Output of a DFT surrogate for materials that may not exist:

Formula & Method & Remark & Work of separation [J/m²] \\
\hline
Ibam SiS2(110) on Pnma Sr2Sn(100) & ML-r²SCAN+rVV10 & this method failed a lab check & 0.44 \\
monoclinic HfSe$_{3}$(001) covered by hexagonal Si$_{3}$N$_{4}$(10$\bar{1}$0) & ML-r²SCAN+rVV10 & this method failed a lab check & 0.52 \\
tetragonal Zr$_{3}$GeO$_{8}$(101) covered by cubic TiN(100), fit 2 & ML-r²SCAN+rVV10 & this method failed a lab check & 1.57 \\
α-GaF$_{3}$(0001) covered by cubic BaF$_{2}$(110) & ML-r²SCAN+rVV10 & this method failed a lab check & 0.69 \\
Im-3m Na(110) on P21/c As2Se3(010) & ML-r²SCAN+rVV10 & this method failed a lab check & 1.01 \\
P63/mmc WB2(10-12) on I4/mmm Ba4Sb2O(001) & ML-r²SCAN+rVV10 & this method failed a lab check & 1.35 \\
cubic Ge(110) covered by cubic ZnFe$_{2}$O$_{4}$(110) & ML-r²SCAN+rVV10 & this method failed a lab check & 1.66 \\
tetragonal InGaAs$_{2}$(001) [zincblende (100)] covered by cubic Cu$_{3}$TaS$_{4}$(100) & ML-r²SCAN+rVV10 & this method failed a lab check & 0.90 \\
P-Ti$_{3}$AlC(110) covered by orthorhombic Nb$_{3}$B$_{4}$(001) & ML-r²SCAN+rVV10 & this method failed a lab check & 4.92 \\
rhombohedral Ge$_{4}$As$_{2}$Te$_{7}$(0001) covered by orthorhombic perovskite NdScO$_{3}$(001) & ML-r²SCAN+rVV10 & this method failed a lab check & 0.40 \\
cubic SrO(100) covered by cubic CaSe(100), fit 2 & ML-r²SCAN+rVV10 & this method failed a lab check & 0.47 \\
cubic ScPt(110) covered by tetragonal NdOBr(001) & ML-r²SCAN+rVV10 & this method failed a lab check & 0.53 \\
P-3m1 La2O2Se(0001) on Pm-3m BaSnO3(100) & ML-r²SCAN+rVV10 & this method failed a lab check & 1.50 \\
orthorhombic Ca$_{2}$SnO$_{4}$(010) covered by rhombohedral InF$_{3}$(0001) & ML-r²SCAN+rVV10 & this method failed a lab check & 1.72 \\
TiO$_{2}$(110) (P4$_{2}$/mnm) covered by orthorhombic SrSnO$_{3}$(010), fit 2 & ML-r²SCAN+rVV10 & this method failed a lab check & 1.42 \\
tetragonal Ba$_{2}$ZnN$_{2}$(001) covered by fcc Cu(110) & ML-r²SCAN+rVV10 & this method failed a lab check & 1.38 \\